Estimated by a model fitted to DFT

ML-predicted r2SCAN+rVV10 predicts that a cubic ZrN(100)/L12 ScRh3(111) stack has a work of separation of 2.92 J/m².

ML-predicted r2SCAN+rVV10 gives a cubic HgF2(100)/kesterite-type Cu2ZnSnS4(001) stack a work of separation of 1.18 J/m².

ML-predicted r2SCAN+rVV10 predicts that a tetragonal TaP(103)/rhombohedral Ti2O3(11-20) stack has a work of separation of 1.32 J/m².

ML-predicted r2SCAN+rVV10 gives a rock-salt ThGe(100)/trigonal Te(10-10) stack (remark: this method failed a lab check: work of separation) a work of separation of 1.12 J/m².

ML-predicted r2SCAN+rVV10 gives I41/a CaWO4(001) on Cmc21 K2Se3(010) a work of separation of 0.51 J/m².

ML-predicted r2SCAN+rVV10 gives an anti-ThCr2Si2-type Gd2BiO2(101)/orthorhombic NiSi(111) stack a work of separation of 1.68 J/m².

ML-predicted r2SCAN+rVV10 gives Pm-3m HfRu(100) on Fm-3m TaN(100) a work of separation of 5.18 J/m².

ML-predicted r2SCAN+rVV10 predicts that a cubic AgSbF6(100)/tetragonal BaHI(001) stack has a work of separation of 0.43 J/m².